A fitted model's guesses for materials that may not exist:

We ran ML-r2SCAN with HSE06 band edges on gold replacing sodium in Na₃BN₂ (space group P2₁/c) (remark: further charges may be stable) and found that its E(0/1+) - E_VBM is 0.7 eV.
We ran ML-DD-RSH-CAM on an interstitial lithium atom in SrCu₂O₂ (space group I4₁/amd) (remark: further charges may be stable) and found that its E(0/1+) - E_VBM is 3.7 eV.
We ran ML-HSE on the selenium vacancy in ordered Mg₀.₅Hg₀.₅Se (space group Pmn2₁) (remark: further charges may be stable) and found that its E(0/1+) - E_VBM is 0.9 eV.
We ran ML-HSE on zirconium replacing indium in In₄Hf₃O₁₂ (space group P1) (remark: further charges may be stable) and found that its E(0/1+) - E_VBM is 3.8 eV.
When fluorine replacing selenium in CdSe (space group F-43m) is calculated with ML-HSE (remark: further charges may be stable), the E(0/1+) - E_VBM is 1.5 eV.
When an interstitial hydrogen atom in CsAg₅Te₃ (space group P4₂/mnm) is calculated with ML-HSE (remark: further charges may be stable), the E(0/1+) - E_VBM is 0.5 eV.
We ran ML-DD-RSH-CAM on molybdenum replacing vanadium in LaV₂O₆(IO₃) (space group Pbcm) (remark: further charges may be stable) and found that its E(0/1+) - E_VBM is 3.2 eV.
When lithium replacing calcium in CaH₂ (space group Pnma) is calculated with ML-HSE (remark: further charges may be stable), the E(0/1+) - E_VBM is 1.0 eV.